Pt3Sn (111) contact to 1L TiS3
functional: ML-r2SCAN+rVV10 with HSE06 band edges
remark: this method failed a lab check
Schottky barrier Φ_n: 0.21 eV

1T-TaSe2 contact to 1L WSe2
functional: ML-r2SCAN+rVV10 with HSE06 band edges
remark: this method failed a lab check
Schottky barrier Φ_n: 1.43 eV

monolayer BiOBr on Al(110)
functional: ML-r2SCAN+rVV10 with HSE06 band edges
remark: this method failed a lab check
Schottky barrier Φ_n: -0.51 eV

Cd (10-10) contact to 1L MoSi2N4
functional: ML-r2SCAN+rVV10 with HSE06 band edges
remark: this method failed a lab check
Schottky barrier Φ_n: 0.32 eV

TaN (100) contact to 1L GeS
functional: ML-r2SCAN+rVV10 with HSE06 band edges
remark: this method failed a lab check
Schottky barrier Φ_n: 0.79 eV

Ta2Se contact to 1L ZrS3
functional: ML-r2SCAN+rVV10 with HSE06 band edges
remark: this method failed a lab check
Schottky barrier Φ_n: 0.09 eV

AuIn2 (111) contact to 1L ZrNCl
functional: ML-r2SCAN+rVV10 with HSE06 band edges
remark: this method failed a lab check
Schottky barrier Φ_n: 0.16 eV

TaC (100) contact to 1L MoSi2N4
functional: ML-r2SCAN+rVV10 with HSE06 band edges
remark: this method failed a lab check
Schottky barrier Φ_n: 0.01 eV

Sb (01-12) contact to 1L ZrSe2
functional: ML-r2SCAN+rVV10 with HSE06 band edges
remark: this method failed a lab check
Schottky barrier Φ_n: 0.23 eV

NbSe2 contact to 1L HfSe2
functional: ML-r2SCAN+rVV10 with HSE06 band edges
remark: this method failed a lab check
Schottky barrier Φ_n: 0.88 eV

ZrSiS contact to 1L HfSe2
functional: ML-r2SCAN+rVV10 with HSE06 band edges
remark: this method failed a lab check
Schottky barrier Φ_n: 0.28 eV

ZrSiSe contact to 1L SnO
functional: ML-r2SCAN+rVV10 with HSE06 band edges
remark: this method failed a lab check
Schottky barrier Φ_n: 2.33 eV

PdTe2 contact to 1L HfSe2
functional: ML-r2SCAN+rVV10 with HSE06 band edges
remark: this method failed a lab check
Schottky barrier Φ_n: 0.27 eV

HfSiS contact to 1L ZrS2
functional: ML-r2SCAN+rVV10 with HSE06 band edges
remark: this method failed a lab check
Schottky barrier Φ_n: 0.26 eV

Zn (10-10) contact to 1L SnSe2
functional: ML-r2SCAN+rVV10 with HSE06 band edges
remark: this method failed a lab check
Schottky barrier Φ_n: 0.06 eV

Al (111) contact to 1L SnSe2
functional: ML-r2SCAN+rVV10 with HSE06 band edges
remark: this method failed a lab check
Schottky barrier Φ_n: 0.43 eV

monolayer ZrS3 on Al(111)
functional: ML-r2SCAN+rVV10 with HSE06 band edges
remark: this method failed a lab check
Schottky barrier Φ_n: 0.08 eV

Pt (110) contact to 1L MoTe2
functional: ML-r2SCAN+rVV10 with HSE06 band edges
remark: this method failed a lab check
Schottky barrier Φ_n: 0.81 eV

Mg (10-10) contact to 1L SnSe
functional: ML-r2SCAN+rVV10 with HSE06 band edges
remark: this method failed a lab check
Schottky barrier Φ_n: 0.37 eV

Sb (01-12) contact to 1L SnS2
functional: ML-r2SCAN+rVV10 with HSE06 band edges
remark: this method failed a lab check
Schottky barrier Φ_n: 0.23 eV

Pb (100) contact to 1L PdSe2
functional: ML-r2SCAN+rVV10 with HSE06 band edges
remark: this method failed a lab check
Schottky barrier Φ_n: 0.68 eV

Cu3Au (111) contact to 1L ZrSe2
functional: ML-r2SCAN+rVV10 with HSE06 band edges
remark: this method failed a lab check
Schottky barrier Φ_n: 0.23 eV

Al (110) contact to 1L WSSe (S side down)
functional: ML-r2SCAN+rVV10 with HSE06 band edges
remark: this method failed a lab check
Schottky barrier Φ_n: 0.31 eV

monolayer PbI2 on Ru(10-10)
functional: ML-r2SCAN+rVV10 with HSE06 band edges
remark: this method failed a lab check
Schottky barrier Φ_n: 0.20 eV